compound	method	barrier height Φ_Bn [eV]
rhodium(111) coating on zirconia(1̄11) (baddeleyite type)	ML-r2SCAN+rVV10 with HSE06 band edges	2.03
titanium aluminide (101) coating on B-type pentoxide-type tantalum pentoxide (110)	ML-r2SCAN+rVV10 with HSE06 band edges	0.75